Formula  Method  Remark  Barrier height ΦBn [eV]
BAs(110) with a ZrMo2 overlayer  ML-r2SCAN with HSE06 band edges  this method failed a lab check  1.26
Cd2SeTe(001) with a Ta5Sb4 overlayer  ML-r2SCAN with HSE06 band edges  this method failed a lab check  0.12
4H-SiC(000-1) with a Mo3Si overlayer  ML-r2SCAN with HSE06 band edges  this method failed a lab check  1.44
YPd3 on In2AsP(001)  ML-r2SCAN with HSE06 band edges  this method failed a lab check  -0.10
c-BN(110) with a Co2Si overlayer  ML-r2SCAN with HSE06 band edges  this method failed a lab check  3.04
Si(110) with a NbRh3 overlayer, with segregated H  ML-r2SCAN with HSE06 band edges  this method failed a lab check  0.64
AlGaSb2(001) with a LaPb3 overlayer  ML-r2SCAN with HSE06 band edges  this method failed a lab check  0.20
diamond(110) with a V3Sb overlayer  ML-r2SCAN with HSE06 band edges  this method failed a lab check  4.32
PtGe on AlGaN2(000-1)  ML-r2SCAN with HSE06 band edges  this method failed a lab check  2.16
AlGaSb2(110) with an YGa overlayer  ML-r2SCAN with HSE06 band edges  this method failed a lab check  0.30
6H-SiC(0001) with a Ti overlayer  ML-r2SCAN with HSE06 band edges  this method failed a lab check  0.94
Ga2AsSb(110) with a HfNi2Ga overlayer  ML-r2SCAN with HSE06 band edges  this method failed a lab check  0.00
Si(110) with a Rh2Ge overlayer, with segregated Ge  ML-r2SCAN with HSE06 band edges  this method failed a lab check  0.62
GaAs(001) with a WN overlayer  ML-r2SCAN with HSE06 band edges  this method failed a lab check  0.54
c-BN(001) with a Na overlayer  ML-r2SCAN with HSE06 band edges  this method failed a lab check  2.59
AlN(10-10) with a VP overlayer  ML-r2SCAN with HSE06 band edges  this method failed a lab check  2.46
Pt3Sn on AlGaSb2(001)  ML-r2SCAN with HSE06 band edges  this method failed a lab check  0.51
Si(001) with a Sc5Si3 overlayer, with segregated Be  ML-r2SCAN with HSE06 band edges  this method failed a lab check  0.21
3C-SiC(001) with a Pt2Sn3 overlayer  ML-r2SCAN with HSE06 band edges  this method failed a lab check  0.70
c-BN(001) with an YIn3 overlayer  ML-r2SCAN with HSE06 band edges  this method failed a lab check  3.18
ScGa on AlSb(110)  ML-r2SCAN with HSE06 band edges  this method failed a lab check  0.74
H-terminated diamond(001) with a PtIn2 overlayer  ML-r2SCAN with HSE06 band edges  this method failed a lab check  4.91
Si(111) with a ZrRu2 overlayer  ML-r2SCAN with HSE06 band edges  this method failed a lab check  0.42
Ga2AsSb(110) with a CuAl overlayer  ML-r2SCAN with HSE06 band edges  this method failed a lab check  0.09
YCu2 on InAlAs2(001)  ML-r2SCAN with HSE06 band edges  this method failed a lab check  0.21
V3B2 on α-Ga2O3(0001)  ML-r2SCAN with HSE06 band edges  this method failed a lab check  0.09
AlGaAs2(110) with a TaIr overlayer  ML-r2SCAN with HSE06 band edges  this method failed a lab check  0.76
4H-SiC(000-1) with a MoPt2Si3 overlayer  ML-r2SCAN with HSE06 band edges  this method failed a lab check  1.27
ZnS(001) with a PdSb2 overlayer  ML-r2SCAN with HSE06 band edges  this method failed a lab check  1.79
Ni2In on CdZnTe2(110)  ML-r2SCAN with HSE06 band edges  this method failed a lab check  0.61
3C-SiC(001) with a V3Ge overlayer  ML-r2SCAN with HSE06 band edges  this method failed a lab check  0.33
Si(001) with a ScSn2 overlayer, with segregated In  ML-r2SCAN with HSE06 band edges  this method failed a lab check  0.15